Rough figures, taken from calculations and perturbed at random

* 4H-silicon carbide, interstitial H complexed with a vanadium atom occupying a Si lattice site: approximate HSE06 binding energy (positive if they attract) (vanadium_Si(0) + H_i(+1) → vanadium_Si–H_i(+1)) 0.62 eV
* HfSiO4 (space group I41/amd), N on O's site next to Y on Hf's site: approximate HSE06 binding energy (positive if they attract) (between neutral defects) 1.51 eV
* 2H-aluminum nitride, vacancy–Si complex (V_N–Si_Al): approximate HSE06 binding energy (positive if they attract) (Si_Al(+1) + v_N(+1) → Si_Al–v_N(+2)) -0.5 eV
* o-hafnium oxide (space group Pca2₁), La–La complex (La_Hf–La_Hf): approximate HSE06 binding energy (positive if they attract) (La_Hf(-1) + La_Hf(-1) → La_Hf–La_Hf(-2)) -0.1 eV
* baddeleyite (zirconia), Ta–Hf complex (Ta_Zr–Hf_Zr): approximate HSE06 binding energy (positive if they attract) (between neutral defects) -0.12 eV
* α-tin monoxide (space group P4/nmm), Y–Y complex (Y_Sn–Y_Sn): approximate HSE06 binding energy (positive if they attract) (between neutral defects) 0.96 eV
* hexagonal lanthanum oxide, vacancy–F complex (V_O–F_O): approximate HSE06 (remark: a level of F_O(0) may be missing) binding energy (positive if they attract) (between neutral defects) -0.96 eV
* MgO (magnesium oxide) (space group Fm3̄m), H–Na complex (Hᵢ–Na_Mg): approximate HSE06 binding energy (positive if they attract) (Na_Mg(-1) + H_i(-1) → Na_Mg–H_i(-2)) -0.46 eV
* wurtzite gallium nitride, Sn–O complex (Sn_Ga–O_N): approximate HSE06 binding energy (positive if they attract) (O_N(+1) + Sn_Ga(+1) + 2 e⁻ → O_N–Sn_Ga(0)) 0.95 eV
* InGaZnO4 (space group P2/m), Li on Zn's site next to Li on Zn's site, an ordered alloy: approximate HSE06 binding energy (positive if they attract) (Li_Zn(-1) + Li_Zn(-1) → Li_Zn–Li_Zn(-2)) -0.57 eV
* wurtzite ZnO (space group P63mc), Li on Zn's site next to Mg on Zn's site: approximate HSE06 (remark: Li_Zn probably holds its hole too weakly here) binding energy (positive if they attract) (Fermi level at mid-gap) -0.05 eV
* c-silicon, Se-vacancy complex (V_Si–Se_Si): approximate HSE06 binding energy (positive if they attract) (between neutral defects) 2.81 eV
* ordered Hf₀.₅Zr₀.₅O₂ (space group Pc), Si–Mg complex (Si_Hf–Mg_Hf), atomically ordered alloy: approximate HSE06 (remark: the host may rearrange around Mg_Hf–Si_Hf(0); the host may rearrange around Mg_Hf(0)) binding energy (positive if they attract) (between neutral defects) 1.87 eV
* alpha-Al2O3 (space group R-3c), N on O's site next to interstitial Cu: approximate HSE06 (remark: the host may rearrange around N_O–Cu_i(-2); the host may rearrange around Cu_i(-1)) binding energy (positive if they attract) (Fermi level at the conduction band's bottom) 0.47 eV
* zinc blende gallium arsenide (space group F4̄3m), Li–Zn complex (Liᵢ–Zn_Ga): approximate HSE06 binding energy (positive if they attract) (Fermi level at the valence band's top) 0.21 eV
* zinc-blende InP (space group F-43m), Sn on In's site next to a vacancy of P: approximate HSE06 binding energy (positive if they attract) (Fermi level at the conduction band's bottom) 1.05 eV